Surrogate-model predictions

Within estimated HSE06 hybrid DFT, interstitial Mn next to interstitial N in monoclinic HfO2 (space group P21/c) is found to have a binding energy E<sub>b</sub> ((Mn<sub>i</sub>-N<sub>i</sub>)′′′′ formed from Mn<sub>i</sub>′ + N<sub>i</sub>′′′, energy released on pairing) of -0.08 eV.
A substitutional Ga impurity at the Hf site adjacent to a substitutional In impurity at the Hf site in ordered Hf<sub>0.5</sub>Zr<sub>0.5</sub>O<sub>2</sub> (space group Pc, #7) (ordered alloy structure) was studied in surrogate HSE06 hybrid DFT, where its binding energy E<sub>b</sub> ((Ga<sub>Hf</sub>-In<sub>Hf</sub>)<sup>•</sup> formed from Ga<sub>Hf</sub><sup>•</sup> + In<sub>Hf</sub><sup>×</sup>, energy released on pairing) equals 0.87 eV.
A substitutional Sb impurity at the Si site adjacent to a Mn interstitial defect in beta-SiC was studied in estimated HSE06 hybrid DFT, where its binding energy E<sub>b</sub> ((Sb<sub>Si</sub>-Mn<sub>i</sub>)<sup>••</sup> formed from Sb<sub>Si</sub><sup>•</sup> + Mn<sub>i</sub><sup>•</sup>, energy released on pairing) equals -0.46 eV.
A substitutional N impurity at the O site adjacent to a substitutional S impurity at the O site in zincite (ZnO) was studied in ML-predicted HSE06 hybrid DFT, where its binding energy E<sub>b</sub> (neutral pair from neutral constituents, energy released on pairing) equals 0.19 eV.